Estimates, from a fitted model

# ML-estimated bandgap [electronvolts]; ML-estimated melting point [kelvin]; ML-estimated incompressibility [GPa]; ML-estimated highest zone-centre phonon frequency [cm⁻¹]
Ba₀.₁₆Mn₁.₈₄C₇S₂O₇ is 3.68, 770, 25, 1800
Ag₆PSe₅Br is 1.51, 893, 41, 380
RbSbCrH₂O₄F₃ is 2.77, 976, 37, 1900
KSn₄P₃S₁₂ is 2.44, 833, 19, 560
K₀.₁₂Rb₃.₈₈MgAs₂S₈ is 2.58, 911, 19, 460
Mn₀.₉₉As₀.₀₁O is 3.83, 2040, 150, 310
In0.13Yb0.87VO4 is 3.66, 1959, 140, 920
Ge₀.₆₁Sn₀.₃₉S is 1.37, 899, 37, 320